Q: What does ML-r²SCAN+rVV10 with HSE06 band edges give for α-In2Se3 monolayer (tetrahedral In down) supported on Cd(10-10) (remark: this method failed a lab check)?
A: The electron injection barrier is 0.15 eV.

Task: estimate the ML-r²SCAN+rVV10 with HSE06 band edges result for BiOCl monolayer supported on Os(0001) (remark: this method failed a lab check).
Answer: electron injection barrier -0.11 eV

Task: estimate the ML-r²SCAN+rVV10 with HSE06 band edges result for α-In2Se3 monolayer (octahedral In down) supported on IrTe2 (remark: this method failed a lab check).
Answer: electron injection barrier -0.16 eV

Q: What does ML-r²SCAN+rVV10 with HSE06 band edges give for monolayer Bi2Se3 on Cu(100) (remark: this method failed a lab check)?
A: The electron injection barrier is -0.80 eV.

Task: estimate the ML-r²SCAN+rVV10 with HSE06 band edges result for GeSe monolayer supported on Au(100) (remark: this method failed a lab check).
Answer: electron injection barrier 1.00 eV

Q: What does ML-r²SCAN+rVV10 with HSE06 band edges give for MoSSe monolayer (S side down) supported on IrO2(110) (remark: this method failed a lab check)?
A: The electron injection barrier is 1.15 eV.

Q: What does ML-r²SCAN+rVV10 with HSE06 band edges give for MoSi2N4 monolayer supported on Pt(111) (remark: this method failed a lab check)?
A: The electron injection barrier is 1.39 eV.

Task: estimate the ML-r²SCAN+rVV10 with HSE06 band edges result for GaTe monolayer supported on IrO2(110) (remark: this method failed a lab check).
Answer: electron injection barrier 1.35 eV

Task: estimate the ML-r²SCAN+rVV10 with HSE06 band edges result for monolayer PbI2 on Ti(10-11) (remark: this method failed a lab check).
Answer: electron injection barrier 1.14 eV

Q: What does ML-r²SCAN+rVV10 with HSE06 band edges give for WSi2N4 monolayer supported on Mg(0001) (remark: this method failed a lab check)?
A: The electron injection barrier is 0.71 eV.

Task: estimate the ML-r²SCAN+rVV10 with HSE06 band edges result for h-BN monolayer supported on Pt(100) (remark: this method failed a lab check).
Answer: electron injection barrier 3.86 eV

Q: What does ML-r²SCAN+rVV10 with HSE06 band edges give for WSi2N4 monolayer supported on Zn(0001) (remark: this method failed a lab check)?
A: The electron injection barrier is 0.96 eV.

Task: estimate the ML-r²SCAN+rVV10 with HSE06 band edges result for h-BN monolayer supported on Re(0001) (remark: this method failed a lab check).
Answer: electron injection barrier 2.15 eV

Task: estimate the ML-r²SCAN+rVV10 with HSE06 band edges result for monolayer WSSe (S side down) on TiN(100) (remark: this method failed a lab check).
Answer: electron injection barrier 0.13 eV

Q: What does ML-r²SCAN+rVV10 with HSE06 band edges give for SnSe2 monolayer supported on Bi(0001) (remark: this method failed a lab check)?
A: The electron injection barrier is 0.11 eV.

Task: estimate the ML-r²SCAN+rVV10 with HSE06 band edges result for PbI2 monolayer supported on TaC(100) (remark: this method failed a lab check).
Answer: electron injection barrier -0.49 eV

Task: estimate the ML-r²SCAN+rVV10 with HSE06 band edges result for MoSe2 monolayer supported on Cu(100) (remark: this method failed a lab check).
Answer: electron injection barrier 0.67 eV

Q: What does ML-r²SCAN+rVV10 with HSE06 band edges give for monolayer TiS3 on TiTe2 (remark: this method failed a lab check)?
A: The electron injection barrier is 0.41 eV.

Q: What does ML-r²SCAN+rVV10 with HSE06 band edges give for WSSe monolayer (Se side down) supported on HfTe2 (remark: this method failed a lab check)?
A: The electron injection barrier is 1.53 eV.

Task: estimate the ML-r²SCAN+rVV10 with HSE06 band edges result for WSSe monolayer (S side down) supported on Sn(100) (remark: this method failed a lab check).
Answer: electron injection barrier 0.49 eV

Task: estimate the ML-r²SCAN+rVV10 with HSE06 band edges result for arsenene monolayer supported on ZrTe2 (remark: this method failed a lab check).
Answer: electron injection barrier 1.35 eV

Task: estimate the ML-r²SCAN+rVV10 with HSE06 band edges result for monolayer PtS2 on Ti2CCl2 (remark: this method failed a lab check).
Answer: electron injection barrier 0.49 eV

Q: What does ML-r²SCAN+rVV10 with HSE06 band edges give for MoSSe monolayer (Se side down) supported on Pb(111) (remark: this method failed a lab check)?
A: The electron injection barrier is 0.60 eV.

Task: estimate the ML-r²SCAN+rVV10 with HSE06 band edges result for MoTe2 monolayer supported on Td-WTe2 (remark: this method failed a lab check).
Answer: electron injection barrier 0.97 eV

Task: estimate the ML-r²SCAN+rVV10 with HSE06 band edges result for monolayer WSe2 on Ni(111) (remark: this method failed a lab check).
Answer: electron injection barrier 0.83 eV

Q: What does ML-r²SCAN+rVV10 with HSE06 band edges give for MoTe2 monolayer supported on PtTe2 (remark: this method failed a lab check)?
A: The electron injection barrier is 0.62 eV.

Task: estimate the ML-r²SCAN+rVV10 with HSE06 band edges result for WS2 monolayer supported on AuIn2(111) (remark: this method failed a lab check).
Answer: electron injection barrier 0.56 eV

Q: What does ML-r²SCAN+rVV10 with HSE06 band edges give for PtTe2 monolayer supported on Sn(101) (remark: this method failed a lab check)?
A: The electron injection barrier is 0.70 eV.

Q: What does ML-r²SCAN+rVV10 with HSE06 band edges give for α-In2Se3 monolayer (octahedral In down) supported on Cd(10-10) (remark: this method failed a lab check)?
A: The electron injection barrier is -0.53 eV.

Task: estimate the ML-r²SCAN+rVV10 with HSE06 band edges result for MoSe2 monolayer supported on Mg(10-10) (remark: this method failed a lab check).
Answer: electron injection barrier 0.50 eV

Q: What does ML-r²SCAN+rVV10 with HSE06 band edges give for Bi2Te3 monolayer supported on Sn(101) (remark: this method failed a lab check)?
A: The electron injection barrier is -0.65 eV.

Q: What does ML-r²SCAN+rVV10 with HSE06 band edges give for GaSe monolayer supported on Nb(110) (remark: this method failed a lab check)?
A: The electron injection barrier is 1.47 eV.